Estimated by a model fitted to DFT

orthorhombic Pd₃Te₂(021)/hexagonal SrPd₅(10-10) interface; ML-r2SCAN+rVV10; ideal work of separation 2.48 J/m²